Output of a DFT surrogate for known or invented materials

TeO2-Bi2O3-Ta2O5 glass (30.2 mol% Bi2O3 and 4 mol% Ta2O5, balance TeO2); ML-r²SCAN with HSE06's shift (remark: a learned potential made the glass; this method failed a lab check); estimated Tauc-plot optical bandgap 3.54 eV
Si0.6B0.22Y0.18OxNy glass (N/(N+O) = 0.64); ML-r²SCAN with HSE06's shift (remark: a learned potential made the glass; this method failed a lab check); estimated Tauc-plot optical bandgap 4.45 eV
SiO2-B2O3-Al2O3 glass (29.1 mol% B2O3 and 3.3 mol% Al2O3, balance SiO2); ML-r²SCAN with HSE06's shift (remark: a learned potential made the glass; this method failed a lab check); estimated Tauc-plot optical bandgap 8.03 eV
Bi2O3-Nb2O5-HfO2 glass (29.1 mol% HfO2 and 17.9 mol% Nb2O5, balance Bi2O3); ML-r²SCAN with HSE06's shift (remark: a learned potential made the glass; this method failed a lab check); estimated Tauc-plot optical bandgap 3.54 eV
amorphous Ge46P28Se26; ML-r²SCAN with HSE06's shift (remark: a learned potential made the glass; this method failed a lab check); estimated Tauc-plot optical bandgap 0.58 eV
Se42Si35Ge23 glass; ML-r²SCAN with HSE06's shift (remark: a learned potential made the glass; this method failed a lab check); estimated Tauc-plot optical bandgap 1.28 eV
La0.55Hf0.27Ba0.18OxNy glass (N/(N+O) = 0.5); ML-r²SCAN with HSE06's shift (remark: a learned potential made the glass; this method failed a lab check); estimated Tauc-plot optical bandgap 2.80 eV
Te49Se33Ge14La4 glass; ML-r²SCAN with HSE06's shift (remark: a learned potential made the glass; this method failed a lab check); estimated Tauc-plot optical bandgap 0.88 eV